Surrogate-model predictions

monoclinic Gd3BiO3 (100)/monoclinic Ba2Bi2O5 (100)
functional: ML-predicted r²SCAN+rVV10
work of separation W_sep: 1.1 J/m2

cubic TaIr3 (111)/β-PbF2 (111)
functional: ML-predicted r²SCAN+rVV10
remark: this method failed a lab check: work of separation
work of separation W_sep: 1.2 J/m2

TaN (10-11) [P-6m2]/L12 HfIr3 (100)
functional: ML-predicted r²SCAN+rVV10
work of separation W_sep: 5.4 J/m2

Zr(0001) on WB(112) (α-MoB structure)
functional: ML-predicted r²SCAN+rVV10
remark: this method has passed no lab check, and failed one on pairs that react
work of separation W_sep: 4.6 J/m2

monoclinic ZrTe3 (001)/rhombohedral Bi (0001)
functional: ML-predicted r²SCAN+rVV10
work of separation W_sep: 0.4 J/m2

α-Ta (100)/tetragonal Ba2ZnN2 (001)
functional: ML-predicted r²SCAN+rVV10
remark: this method failed a lab check: work of separation
work of separation W_sep: 2 J/m2

body-centered tetragonal In (101)/tetragonal WSi2 (110)
functional: ML-predicted r²SCAN+rVV10
work of separation W_sep: 1.9 J/m2

trigonal BaMg2Sb2 (0001)/rhombohedral NaHF2 (01-12)
functional: ML-predicted r²SCAN+rVV10
work of separation W_sep: 0.6 J/m2

I4/mcm Mo2B(001) on Fm-3m BaO(100)
functional: ML-predicted r²SCAN+rVV10
remark: this method failed a lab check: work of separation
work of separation W_sep: 1.4 J/m2

tetragonal TiGa3 (001)/bcc Mo (110)
functional: ML-predicted r²SCAN+rVV10
work of separation W_sep: 4.8 J/m2

Cu3Au(111) on KBr(110) (rock salt structure)
functional: ML-predicted r²SCAN+rVV10
remark: this method failed a lab check: a work of adhesion's change between two substrates
work of separation W_sep: 0.5 J/m2

hcp Tl (10-11)/hexagonal WS2 (0001)
functional: ML-predicted r²SCAN+rVV10
remark: this method failed a lab check: work of separation
work of separation W_sep: 0.4 J/m2

orthorhombic Y4C5 (110)/orthorhombic Ag2BaSnS4 (001)
functional: ML-predicted r²SCAN+rVV10
remark: this method failed a lab check: work of separation
work of separation W_sep: 1.4 J/m2

P4/mmm CuAu(110) on Pnma SrCaSi(001)
functional: ML-predicted r²SCAN+rVV10
remark: this method failed a lab check: work of separation
work of separation W_sep: 2 J/m2

I-43d Sc4C3(100) on I4/mmm Ba4As2O(001)
functional: ML-predicted r²SCAN+rVV10
work of separation W_sep: 1.4 J/m2

cubic PtAl (111)/rhombohedral Bi2Te3 (0001)
functional: ML-predicted r²SCAN+rVV10
remark: this method failed a lab check: work of separation
work of separation W_sep: 1.1 J/m2